Machine-learning estimates, not calculations

Within ML-estimated DFT-HSE06, a Na dopant on a La site neighboring a Fe dopant on a La site in hexagonal La2O3 [P-3m1, #164] (remark: shallow levels aren't counted) is found to have a (2−/3−) charge transition level above the VBM of 3 eV.

Zn on Ge's site next to interstitial O in α-quartz GeO2 [P3121] was studied in estimated DFT-HSE06 (remark: shallow levels aren't counted), where its (0/−) charge transition level above the VBM equals 2.5 eV.

A Te substitutional neighboring a Mg substitutional in cubic diamond (C) was studied in ML-predicted DFT-HSE06 (remark: shallow levels aren't counted), where its (+/0) charge transition level above the VBM equals 2.47 eV.

A C interstitial defect neighboring a Si dopant on a Hf site in monoclinic HfO2 was studied in estimated DFT-HSE06 (remark: shallow levels aren't counted), where its (0/2−) charge transition level above the VBM equals 3.72 eV.

Within ML-predicted DFT-HSE06, a Co interstitial defect neighboring a K dopant on an Y site in cubic Y2O3 [Ia-3, #206] (remark: shallow levels aren't counted) is found to have a (−/2−) charge transition level above the VBM of 4.84 eV.

A vacant Si site neighboring a Ta dopant on a Si site in ZrSiO4 [I41/amd, #141] was studied in ML-estimated DFT-HSE06 (remark: shallow levels aren't counted), where its (0/3−) charge transition level above the VBM equals 2.74 eV.

Within ML-estimated DFT-HSE06, O on C's site next to Ru on C's site in 4H-SiC [P63mc] (remark: shallow levels aren't counted) is found to have a (+/0) charge transition level above the VBM of 2.1 eV.

Within estimated DFT-HSE06, As on O's site next to Mn on Ga's site in β-Ga2O3 [C2/m] (remark: shallow levels aren't counted) is found to have a (5+/4+) charge transition level above the VBM of 0.74 eV.

An O self-interstitial neighboring a Li dopant on a Zr site in ordered Hf0.5Zr0.5O2 [Pc, #7] (chemically ordered alloy) was studied in ML-DFT-HSE06 (remark: shallow levels aren't counted), where its (3−/5−) charge transition level above the VBM equals 2.81 eV.

Within ML-DFT-HSE06, a Si dopant on a Ga site neighboring a Ba dopant on a Ga site in GaN (remark: shallow levels aren't counted) is found to have a (+/0) charge transition level above the VBM of 0.74 eV.

F on O's site next to interstitial Li in cubic Sc2O3 [Ia-3] was studied in surrogate DFT-HSE06 (remark: shallow levels aren't counted), where its (0/2−) charge transition level above the VBM equals 5.66 eV.

A Sb substitutional neighboring a Nb substitutional in Si was studied in ML-estimated DFT-HSE06 (remark: shallow levels aren't counted), where its (+/0) charge transition level above the VBM equals 0.94 eV.

Within ML-DFT-HSE06, Ca on Al's site next to interstitial Ni in alpha-Al2O3 [R-3c] (remark: shallow levels aren't counted) is found to have a (+/0) charge transition level above the VBM of 3.33 eV.

Within estimated DFT-HSE06, Ag on Zn's site next to Hf on Zn's site in InGaZnO4 [P2/m] (an ordered alloy) (remark: shallow levels aren't counted) is found to have a (2+/+) charge transition level above the VBM of 0.35 eV.

Within ML-predicted DFT-HSE06, a Sn dopant on an Al site neighboring a Se dopant on an O site in rhombohedral LaAlO3 (remark: shallow levels aren't counted) is found to have a (0/−) charge transition level above the VBM of 5.29 eV.

Sc on Si's site next to Sc on Si's site in beta-Si3N4 [P63/m] was studied in ML-predicted DFT-HSE06 (remark: shallow levels aren't counted), where its (+/0) charge transition level above the VBM equals 0.13 eV.

Within ML-estimated DFT-HSE06, a Ta dopant on a Sr site neighboring a B dopant on a Ti site in tetragonal SrTiO3 (remark: shallow levels aren't counted) is found to have a (3+/2+) charge transition level above the VBM of 0.45 eV.

A Zn dopant on a Si site neighboring an Al dopant on a Si site in zinc blende Si0.5Ge0.5 [F-43m, #216] (chemically ordered alloy) was studied in ML-predicted DFT-HSE06 (remark: shallow levels aren't counted), where its (2−/3−) charge transition level above the VBM equals 0.75 eV.

A Be interstitial defect neighboring a N dopant on a P site in GaP was studied in ML-DFT-HSE06 (remark: shallow levels aren't counted), where its (2+/0) charge transition level above the VBM equals 1.05 eV.

A Na dopant on a Ti site neighboring an Al dopant on a Ti site in anatase (TiO2) was studied in estimated DFT-HSE06 (remark: shallow levels aren't counted), where its (−/2−) charge transition level above the VBM equals 1.28 eV.

Within ML-DFT-HSE06, a K interstitial defect neighboring a H interstitial defect in AlAs (remark: shallow levels aren't counted) is found to have a (2+/0) charge transition level above the VBM of 0.59 eV.

A Cl interstitial defect neighboring a Mg dopant on a Zn site in zinc blende ZnS [F-43m, #216] was studied in estimated DFT-HSE06 (remark: shallow levels aren't counted), where its (0/−) charge transition level above the VBM equals 1.09 eV.

Within ML-predicted DFT-HSE06, a Si dopant on an In site neighboring a Fe dopant on an In site in InP (remark: shallow levels aren't counted) is found to have a (+/0) charge transition level above the VBM of 0.42 eV.

A N interstitial defect neighboring a F interstitial defect in rutile SnO2 [P42/mnm, #136] was studied in estimated DFT-HSE06 (remark: shallow levels aren't counted), where its (2+/+) charge transition level above the VBM equals 0.85 eV.